Properties predicted by machine learning for real and hypothetical materials (not simulated directly).

Crystal & Theory & Remark & Ideal work of separation [J m-2] \\
\hline
Rh(001) on a WSi$_2$(110) substrate & ML-r²SCAN+rVV10 & this method failed a lab check & 5.40 \\
La(001) on MoC(10−11) (tungsten carbide structure) & ML-r²SCAN+rVV10 & this method failed a lab check & 2.92 \\
Fe(110) on a CoSi$_2$(111) substrate & ML-r²SCAN+rVV10 & this method failed a lab check & 4.17 \\
Pb(001) on a NaF(001) substrate & ML-r²SCAN+rVV10 & this method failed a lab check & 0.22 \\
Pd(001) on a WC-terminated W$_2$C(110) substrate & ML-r²SCAN+rVV10 & this method failed a lab check & 4.37 \\
W(110) on ZnWO4(010) (wolframite structure) & ML-r²SCAN+rVV10 & this method failed a lab check & 1.65 \\
Co(0001) on a B-terminated TaB$_2$(0001) substrate & ML-r²SCAN+rVV10 & this method failed a lab check & 4.07 \\
Cu$_3$Au(111) on a La-terminated La$_2$SiO$_5$(010) substrate & ML-r²SCAN+rVV10 & this method failed a lab check & 0.86 \\
Pb(001) on Hf-ended SrHfO3(101) (orthorhombic perovskite structure) & ML-r²SCAN+rVV10 & this method failed a lab check & 0.58 \\
CuPd(110) on a Ni$_2$Si(101) substrate & ML-r²SCAN+rVV10 & this method failed a lab check & 3.66 \\
Pb(001) on a SnO$_2$(110) substrate & ML-r²SCAN+rVV10 & this method failed a lab check & 1.05 \\
Al$_3$Sc(111) on a RuO$_2$(110) substrate & ML-r²SCAN+rVV10 & this method failed a lab check & 3.75 \\
Re(0001) on V-ended V2AlC(0001) (211 MAX structure) & ML-r²SCAN+rVV10 & this method failed a lab check & 5.85 \\
CoAl(110) on a Nb$_2$O$_5$(111) substrate & ML-r²SCAN+rVV10 & this method failed a lab check & 1.27 \\
NiAl(110) on a Nb$_2$O$_5$(100) substrate & ML-r²SCAN+rVV10 & this method failed a lab check & 1.00 \\
Pb(111) on a NbSi$_2$(0001) substrate & ML-r²SCAN+rVV10 & this method failed a lab check & 1.60 \\
Cu(001) on B2O3(01−11) (trigonal boria structure) & ML-r²SCAN+rVV10 & this method failed a lab check & 0.39 \\
Tl(0001) on LaAlO3(10−14) (rhombohedral perovskite structure) & ML-r²SCAN+rVV10 & this method failed a lab check & 0.54 \\
Al$_3$Sc(111) on a CaTiO$_3$(001) substrate & ML-r²SCAN+rVV10 & this method failed a lab check & 1.37 \\
Cd(0001) on a Ta$_2$C(0001) substrate & ML-r²SCAN+rVV10 & this method failed a lab check & 2.85 \\
Rh(111) on a B-terminated Ta$_2$B(001) substrate & ML-r²SCAN+rVV10 & this method failed a lab check & 5.41 \\
Cu(001) on a TiSi(001) substrate & ML-r²SCAN+rVV10 & this method failed a lab check & 3.08 \\
Re(0001) on a V-terminated SrVO$_3$(001) substrate & ML-r²SCAN+rVV10 & this method failed a lab check & 2.50 \\
Au(001) on a Co-terminated CoSi(111) substrate & ML-r²SCAN+rVV10 & this method failed a lab check & 2.66 \\
Pb(001) on a Pt-terminated PtCoO$_2$(0001) substrate & ML-r²SCAN+rVV10 & this method failed a lab check & 3.51 \\
Y(0001) on MoO2(100) (tugarinovite structure) & ML-r²SCAN+rVV10 & this method failed a lab check & 3.40 \\
NiAl(110) on LaInO3(001) (orthorhombic perovskite structure) & ML-r²SCAN+rVV10 & this method failed a lab check & 1.85 \\
Rh(001) on a Ti-terminated Ti$_2$AlC(0001) substrate & ML-r²SCAN+rVV10 & this method failed a lab check & 6.44 \\
Pd(001) on a SnO$_2$(101) substrate & ML-r²SCAN+rVV10 & this method failed a lab check & 1.91 \\
W(110) on KTaO3(110) (cubic perovskite structure) & ML-r²SCAN+rVV10 & this method failed a lab check & 1.71 \\
Al(111) on an Y$_2$Si$_2$O$_7$(110) substrate & ML-r²SCAN+rVV10 & this method failed a lab check & 0.84 \\
Ce(111) on a C-terminated W$_2$C(110) substrate & ML-r²SCAN+rVV10 & this method failed a lab check & 3.61 \\